Estimated by a model fitted to DFT

Compound  Symmetry  Case  Theory  Migration barrier [eV]
SiC  P63mc  In migration by the interstitial mechanism, 4H, charge +3  surrogate DFT-r2SCAN  2.24